Machine-learning estimates, not calculations

At the estimated HSE06 level, the Re-on-C substitution in the first coordination shell of an extra O atom between lattice sites in 4H-SiC shows a binding energy (Fermi level at the conduction band's bottom) of 1.32 eV.
According to surrogate HSE06, O on As's site next to Se on As's site in zinc-blende GaAs has a neutral-state association energy of 1.16 eV.
At the ML-predicted HSE06 level, nitrogen substituting for oxygen next to nitrogen in place of one oxygen atom in polar orthorhombic HfO2 shows a binding energy, neutral complex from neutral partners of 1.35 eV.
At the ML-predicted HSE06 level, the 1NN complex of Li on the Ga sublattice with La at a site normally held by Ga in β-Ga2O3 shows a binding energy when E_F lies at the conduction band's bottom of 0.31 eV.
According to surrogate HSE06, a complex of As at a Si site and a Zn_Si substitution in alpha-quartz SiO2 has a binding energy of the complex formed via As_Si(+1) + Zn_Si(-1) → As_Si–Zn_Si(0) of 1.55 eV.
According to estimated HSE06, the Al_Zr-Sn_Zr complex in monoclinic ZrO2 has a binding energy of the 0 complex of 0.18 eV.
At the estimated HSE06 level, the In vacancy beside O replacing a P atom in zinc-blende InP shows a binding energy for all-neutral constituents of 2.06 eV.
At the ML-predicted HSE06 level, the Fe_Ti-Si_Ti complex in rutile TiO2 shows an energy released by the reaction Fe_Ti(+1) + Si_Ti(+1) → Fe_Ti–Si_Ti(+2) of 0.16 eV.
At the ML-hybrid DFT (HSE06) level, Ca on Al's site next to interstitial vanadium (V, which isn't a vacancy) in wurtzite AlN (P63mc) shows a binding energy (positive if they attract) (Ca_Al(-1) + vanadium_i(+1) → Ca_Al–vanadium_i(0)) of 0.96 eV.
At the ML-estimated HSE06 level, the Fe_Ga-Na_Ga complex in InGaZnO4 (P2/m) (an ordered alloy) shows an energy gain upon Fe_Ga(0) + Na_Ga(-2) → Fe_Ga–Na_Ga(-2) of 0.1 eV.
According to surrogate HSE06, the nearest-neighbour pair of W at a site normally held by Al and one Ag atom in place of a host Al atom in alpha-Al2O3 has a defect-pair binding energy for Ag_Al(-2) + W_Al(-2) → Ag_Al–W_Al(-4) of -1.09 eV.
According to surrogate HSE06, a complex of Mo at a W site and Mo substituting for W in 2H-WSe2 has a binding energy (positive if they attract) (between neutral defects) of -0.16 eV.
At the ML-estimated HSE06 level, a complex of one Na atom in an interstitial position and Mg on the Ca sublattice at nearest-neighbour separation in fluorite CaF2 shows a binding energy with pair and constituents neutral of 0.81 eV.
According to surrogate HSE06, Ni on Si's site next to Sb on Si's site in silicon has a binding energy of the +1 complex of 0.27 eV.
According to ML-estimated HSE06, O substituting for N next to interstitial Be in wurtzite GaN (P63mc) has an energy gain upon O_N(+1) + Be_i(+2) + 2 e⁻ → O_N–Be_i(+1) of 0.04 eV.
According to surrogate HSE06, the first-neighbour pair formed by As occupying one S site and a single Al atom replacing Mo in bulk 2H-MoS2 has a binding energy of the neutral pair of 0.7 eV.
According to ML-estimated HSE06, the Be interstitial with the Zn_Ge substitutional defect as its nearest neighbour in germanium has an equilibrium binding energy at the conduction band's bottom of 0.85 eV.
At the ML-HSE06 level, Pt on the Ge sublattice and Cu at an interstitial site on neighbouring sites in zinc-blende SiGe (an ordered alloy) shows a binding energy for Pt_Ge(-1) + Cu_i(+1) → Pt_Ge–Cu_i(0) of 0.79 eV.
At the surrogate HSE06 level, a nearest-neighbor pair of a Cl_i interstitial and C at a Se site in zinc-blende ZnSe (F-43m) shows a binding energy associated with C_Se(0) + Cl_i(+1) → C_Se–Cl_i(+1) of 1.34 eV.
At the ML-predicted HSE06 level, the Mo_In-Co_i pair in c-In2O3 shows a binding energy (positive if they attract) (Mo_In(+2) + Co_i(+1) → Mo_In–Co_i(+3)) of -0.79 eV.
According to ML-estimated HSE06, the Zn_C-Cl_i complex in diamond has an energy lowering upon pairing, Zn_C(-2) + Cl_i(+1) → Zn_C–Cl_i(-1) of 3.97 eV.
At the surrogate HSE06 level, a nearest-neighbor pair of Zn on the Si site and C at an O site in Si2N2O (Cmc21) shows a defect-pair binding energy for C_O(+1) + Zn_Si(+1) → C_O–Zn_Si(+2) of 3.77 eV.
At the ML-estimated HSE06 level, Hf on Ce's site next to a vacancy of O in ceria (CeO2) shows a binding energy of the neutral pair of -0.25 eV.
According to estimated HSE06, Lu at a site normally held by Si next to Ta occupying one Si site in hafnon (HfSiO4) has a stabilization energy of the pair in Lu_Si(0) + Ta_Si(+1) → Lu_Si–Ta_Si(+1) of 0.23 eV.
At the surrogate HSE06 level, the 1NN complex of one Sn atom in place of a host In atom with the Br-on-As substitution in CuAu-I ordered InGaAs2 (P-4m2) (an ordered alloy) shows a binding energy associated with Br_As(+2) + Sn_In(+1) + 2 e⁻ → Br_As–Sn_In(+1) of -0.23 eV.
According to ML-HSE06, the nearest-neighbour configuration of Lu at a site normally held by Mg and O substituting for Mg in MgO (Fm-3m) has a binding energy evaluated at the valence band's top of -0.3 eV.
At the ML-estimated HSE06 level, the Na_B-Li_i complex in c-BN shows a binding energy (positive if they attract) (Na_B(-2) + Li_i(+1) → Na_B–Li_i(-1)) of 2.67 eV.
According to estimated HSE06, the F_O-Cl_i pair in rutile GeO2 has a binding energy (positive if they attract) (Fermi level at the conduction band's bottom) of 1.25 eV.
According to ML-estimated HSE06, one Si atom in place of a host W atom with the Ni_i defect as its nearest neighbour in 2H-WS2 (P63/mmc) has a binding energy (positive if they attract) (between neutral defects) of 1.42 eV.